Within ML-r2SCAN with hybrid band edges, an a-Hf₀.₈Nb₀.₂O₂.₁/gallium nitride gate stack (remark: a learned potential made the glass; this method failed a lab check) is found to have a conduction band discontinuity ΔE_c (positive if higher in Hf₀.₈Nb₀.₂O₂.₁) of 1.3 eV.
Within ML-r2SCAN with hybrid band edges, an a-Ca₂La₂O₅/ML molybdenum disulfide gate stack (remark: a learned potential made the glass; this method failed a lab check) is found to have a conduction band discontinuity ΔE_c (positive if higher in Ca₂La₂O₅) of 3.5 eV.
an a-Ga₀.₇Zr₀.₃O₁.₆₅/gallium nitride gate stack was studied in ML-r2SCAN with hybrid band edges (remark: a learned potential made the glass; this method failed a lab check), where its conduction band discontinuity ΔE_c (positive if higher in Ga₀.₇Zr₀.₃O₁.₆₅) equals 0.9 eV.
an a-Be₀.₉Sc₀.₁O₁.₀₅/4H-SiC gate stack was studied in ML-r2SCAN with hybrid band edges (remark: a learned potential made the glass; this method failed a lab check), where its conduction band discontinuity ΔE_c (positive if higher in Be₀.₉Sc₀.₁O₁.₀₅) equals 1.9 eV.
Within ML-r2SCAN with hybrid band edges, an a-HoO₀.₉₁N₀.₃₉/gallium nitride gate stack (remark: a learned potential made the glass; this method failed a lab check; 4f levels left out) is found to have a conduction band discontinuity ΔE_c (positive if higher in Ho₁O₀.₉₁N₀.₃₉) of 0.8 eV.
amorphous Tm0.9Al0.1O1.5 on GaN was studied in ML-r2SCAN with hybrid band edges (remark: a learned potential made the glass; this method failed a lab check; 4f levels left out), where its conduction band discontinuity ΔE_c (positive if higher in Tm₀.₉Al₀.₁O₁.₅) equals 1.5 eV.
amorphous Dy0.8In0.2O1.5 on GaN was studied in ML-r2SCAN with hybrid band edges (remark: a learned potential made the glass; this method failed a lab check; 4f levels left out), where its conduction band discontinuity ΔE_c (positive if higher in Dy₀.₈In₀.₂O₁.₅) equals 0.3 eV.
an a-La₀.₉Dy₀.₁O₁.₅/3C-SiC gate stack was studied in ML-r2SCAN with hybrid band edges (remark: a learned potential made the glass; this method failed a lab check; 4f levels left out), where its conduction band discontinuity ΔE_c (positive if higher in La₀.₉Dy₀.₁O₁.₅) equals 2.9 eV.